Estimated by a model fitted to DFT

- tetragonal CaGeN$_{2}$(001) covered by orthorhombic Ir$_{2}$Si(100): ML-r2SCAN+rVV10 (remark: this method failed a lab check: work of separation) work of separation (WoS) 3.11 J/m^2
- orthorhombic CoAsS(010) covered by cubic Cu$_{3}$VSe$_{4}$(100): ML-r2SCAN+rVV10 work of separation (WoS) 0.93 J/m^2